Machine-learning estimates, not calculations

When ScAl3 (100) [Pm-3m] on top of CuS2 (100) [Pa-3] is calculated with ML-r2SCAN+rVV10, the work of separation is 3.11 J/m².
We ran ML-r2SCAN+rVV10 on TbHg (100) [Pm-3m] on top of ZnIn2Se4 (100) [I-4] (remark: this method failed a lab check: work of separation) and found that its work of separation is 2.49 J/m².
We ran ML-r2SCAN+rVV10 on P63/mmc MoS2(0001) on P-3m1 MgBr2(0001) and found that its work of separation is 0.21 J/m².
When MnPd (110) [P4/mmm] on top of SrP (10-10) [P-62m] is calculated with ML-r2SCAN+rVV10 (remark: this method failed a lab check: work of separation), the work of separation is 1.91 J/m².
When I4/mmm WSi2(001) on Pm-3m TiTc(100) is calculated with ML-r2SCAN+rVV10, the work of separation is 6.88 J/m².
We ran ML-r2SCAN+rVV10 on Pm-3m PdCu3(100) on I-42m Zr3GeO8(001) (remark: this method failed a lab check: work of separation) and found that its work of separation is 1.37 J/m².
When CrB4 (100) [Pnnm] on top of Er (0001) [P63/mmc] is calculated with ML-r2SCAN+rVV10, the work of separation is 4.79 J/m².
When YPt2 (100) [Fd-3m] on top of MoS2 (0001) [P63/mmc] is calculated with ML-r2SCAN+rVV10 (remark: this method failed a lab check: work of separation), the work of separation is 1.27 J/m².
We ran ML-r2SCAN+rVV10 on Ta2B (001) [I4/mcm] on top of ZnSe (110) [F-43m] (remark: this method failed a lab check: work of separation) and found that its work of separation is 2.31 J/m².
When RuAl(110) on SnO2-ended BaSnO3(001) (cubic perovskite structure) is calculated with ML-r2SCAN+rVV10 (remark: this method failed a lab check: a work of adhesion's change between two substrates), the work of separation is 2.18 J/m².
When I41/amd YSi2(001) on Fm-3m SrF2(110) is calculated with ML-r2SCAN+rVV10 (remark: this method failed a lab check: work of separation), the work of separation is 0.53 J/m².
When Pm-3m BaMoO3(111) on P63/mmc Tc(0001) is calculated with ML-r2SCAN+rVV10, the work of separation is 3.28 J/m².